Estimates, from a fitted model

ML-estimated index of refraction:
cubic Zn<sub>0.986</sub>Bi<sub>0.0155</sub>Sb<sub>0.2435</sub>Te<sub>0.755</sub> (#216) 3.09
tetragonal K<sub>2</sub>CaP<sub>4</sub>O<sub>12</sub> (#82) 1.51
Be<sub>0.57</sub>Zn<sub>0.43</sub>Se 2.42
PbSb<sub>6</sub>Te<sub>10</sub> 5.75
SrCl<sub>2</sub>O<sub>7</sub>H<sub>2</sub> 1.56
CaZn(PbO3)2 2.30
Cl<sub>2</sub>HK<sub>2</sub>NO<sub>7</sub> 1.52
Ba3HfGe2O9 1.90